Machine-learning estimates, not calculations

Within ML-estimated HSE06, In substituting for Mg next to N on the O site in MgO (Fm-3m) is found to have a binding energy of the complex formed via In_Mg(+1) + N_O(+1) → In_Mg–N_O(+2) of -0.56 eV.